Estimated by a model fitted to DFT

Q: What does estimated r2SCAN+rVV10 give for a P-3m1 MgBe2N2(0001)/Pnma SrCO3(001) junction?
A: The ideal work of separation (W_sep) is 0.5 J/m2.

Task: estimate the estimated r2SCAN+rVV10 result for a Fm-3m Co(111)/Im-3m Na(100) junction.
Answer: ideal work of separation (W_sep) 1.4 J/m2

Q: What does estimated r2SCAN+rVV10 give for a Pm-3m PdCu3(111)/Pn-3m SiC2N4(111) junction (remark: this method failed a lab check: work of separation)?
A: The ideal work of separation (W_sep) is 1.3 J/m2.

Q: What does estimated r2SCAN+rVV10 give for a P4/mbm Mo3B2(201)/Pm-3m SmRh(110) junction?
A: The ideal work of separation (W_sep) is 3.6 J/m2.

Q: What does estimated r2SCAN+rVV10 give for the N-terminated Ta2N(0001)–Na(110) interface (remark: this method has passed no lab check, and failed one on pairs that react)?
A: The separation work is 1.4 J/m2.

Task: estimate the estimated r2SCAN+rVV10 result for a Pm-3n Mo3Ga(100)/Cmmm CdUO4(010) junction (remark: this method failed a lab check: work of separation).
Answer: ideal work of separation (W_sep) 2.1 J/m2

Q: What does estimated r2SCAN+rVV10 give for a P6/mmm LaCu2(0001)/P63/mmc MoSe2(0001) junction (remark: this method failed a lab check: work of separation)?
A: The ideal work of separation (W_sep) is 1.1 J/m2.

Q: What does estimated r2SCAN+rVV10 give for Im-3m Nb(110) on Pnma ZrPtGe(001)?
A: The ideal work of separation (W_sep) is 3.9 J/m2.